Surrogate-model predictions

Hf0.5Zr0.5O2 in hafnia's polar orthorhombic form, with Hf and Zr in alternate (001) planes, one N atom in place of a host O atom immediately neighbouring Y substituting for Hf / ML-estimated HSE06 (remark: shallow levels aren't counted) / thermodynamic +3/+2 level above the valence band 1.31 eV
wurtzite AlN (P63mc), Na at an interstitial site immediately neighbouring an extra N atom between lattice sites / estimated HSE06 / association energy for N_i(+1) + Na_i(+1) → N_i–Na_i(+2) -0.47 eV
o-HfO2 (Pca21), I_O substitution next to the O vacancy / ML-predicted HSE06 / binding energy (positive if they attract) (I_O(-1) + v_O(0) → I_O–v_O(-1)) 1.18 eV
ZB InP, Ga-on-P substitution next to Si at a site normally held by In / ML-predicted HSE06 (remark: shallow levels aren't counted) / transition level above valence band (+1/0) 0.56 eV
ZrO2 (P21/c), Na interstitial with charge +1, monoclinic / ML-predicted r2SCAN / migration energy 2.32 eV
beta-Ga2O3, Se on O's site next to interstitial O / ML-predicted HSE06 / binding energy when E_F lies at mid-gap 0.38 eV
θ-Al2O3, Mn on Al's site next to interstitial Cr / ML-HSE06 (remark: shallow levels aren't counted) / +2/+1 charge-state transition energy above the VBM 2.05 eV
CaF2 (Fm-3m), Sb_Ca-Y_Ca pair / estimated HSE06 / binding energy of the pair in charge state +2 -0.3 eV
4H-SiC (P63mc), P on the C sublattice next to Cl on the Si sublattice / ML-estimated HSE06 (remark: shallow levels aren't counted) / thermodynamic +4/+3 level above the valence band 0.07 eV
crystalline InGaZnO4, with Ga and Zn ordered in rows, O_i interstitial beside substitutional Zr on the Ga sublattice / ML-HSE06 / binding energy (positive if they attract) (Zr_Ga(+1) + O_i(0) → Zr_Ga–O_i(+1)) 0.31 eV
hexagonal GaN, Na_Ga substitutional defect in the first coordination shell of a single F interstitial / ML-HSE06 / association energy for Na_Ga(0) + F_i(+1) → Na_Ga–F_i(+1) 1.61 eV
c-BN, Sn at a site normally held by B in the first coordination shell of the Mg-on-B substitution / ML-estimated HSE06 / binding energy for Mg_B(-1) + Sn_B(-1) → Mg_B–Sn_B(-2) 0.04 eV
α-quartz SiO2, complex of Ge replacing a Si atom and interstitial Li / estimated HSE06 / binding energy associated with Ge_Si(0) + Li_i(+1) → Ge_Si–Li_i(+1) 0.02 eV
A-type La2O3, La vacancy beside C in place of one O atom / ML-HSE06 / fixed-charge binding energy (q = +5) 3.61 eV
silicon, Ni_int [+1] / ML-r2SCAN / energy barrier for diffusion (excluding formation) 0.18 eV
LaAlO3 (R-3c), B on interstitial sites, q = +1, rhombohedral / surrogate r2SCAN / diffusion barrier 1.56 eV